In place of calculations or measurements, all entries below give a machine-learned model's estimate of what the named method would yield. Some random noise has been added.

[surrogate r2SCAN] The bulk-to-interface transfer energy (dopant energy at the best interface site minus that in the semiconductor) for a single W interstitial in the interfacial region of amorphous Hf0.5Zr0.5O1.45N0.36/Si(001) (remark: an idealized interface; a learned potential made the glass) is -0.6 eV.
The relaxed separation energy per unit area obtained with surrogate r2SCAN for the Ag(111)/Ti2N(101) (anti-rutile structure) interface after the addition of 7.0 atoms/nm² of S (remark: not checked against measurements) is 0.74 J/m2.
With the surrogate HSE06 functional, the defect-pair binding energy for a complex of In substituting for Ge and the Ru_i defect at nearest-neighbour separation in SiGe (remark: all defects neutral) works out to 1.1 eV.
This section concerns one C atom in an interstitial position at the Si(111) face beneath a layer of TiPt3 (remark: an idealized interface), whose energy of segregation (dopant at the optimal interface site minus dopant in the semiconductor) in surrogate r2SCAN is -3.08 eV.
In surrogate r2SCAN, the relaxed separation work (lower of the values for leaving the impurity on the film or on the substrate) associated with a film of Hf(0001) on anti-CdI2-type Ta2C(01-11) with 6.7 atoms of Mn per square nanometre at the interface (remark: not checked against measurements) is 4.35 J/m².
Surrogate r2SCAN | one In atom in place of a host Si atom located at the Si(001)/TaGe2 boundary (remark: an idealized interface) | interfacial segregation energy | about -0.8 eV
Based on surrogate r2SCAN+rVV10, the impurity-modified work of separation for a layer of CoAl(110) on a substrate of WSi-ended W5Si3(110) (W5Si3 structure) with a sheet density of 6.7e14 Cr atoms per cm² sandwiched between them (remark: this method has passed no lab check, and failed one on pairs that react) is estimated at 4.1 J/m².
In the case of an extra Fe atom between lattice sites as a nearest neighbour of the Zn-on-Ge substitution in SiGe (F-43m), the neutral binding energy (referenced to the two isolated neutral defects, positive if pairing is favoured) from surrogate HSE06 is 1.70 eV.
With surrogate HSE06, the binding energy of the added interstitial for the complex formed when one Na atom in an interstitial position joins a complex of one vacancy and four B on adjoining lattice sites in Ge (remark: all defects neutral) is 2.6 eV.
We report the surrogate HSE06 pairwise binding energy for the nearest-neighbour pair of an extra Nb atom on the monolayer and an extra Mo atom on the monolayer in monolayer WSe2 (remark: all defects neutral) as about 0.65 eV.
System: bixbyite Sc2O3 with one Ni atom in an interstitial position sitting right next to substitutional vanadium on the Sc site; functional: surrogate HSE06; binding energy (separated minus paired, all defects neutral): 1.8 eV.
